{"compound": "orthorhombic dinickel germanide", "method": "ML-DFT-r2SCAN", "resistivity at 300 K [μΩ cm]": 21.1}
{"compound": "P6₃/mmc NbSe₂ (0001) contact to I4/mmm Bi₂O₂Se (103)", "method": "ML-r²SCAN+rVV10 with HSE06 band edges", "remark": "this method failed a lab check", "electron barrier [eV]": 0.49}
{"compound": "Pd₃Pt₇", "space_group": "#229", "system": "(110) surface", "method": "ML-DFT-r2SCAN", "work function [eV]": 5.28}
{"compound": "amorphous La76Ta24 oxide", "method": "ML-r²SCAN+rVV10", "remark": "a learned potential made the glass", "formation energy [eV/atom]": -3.61}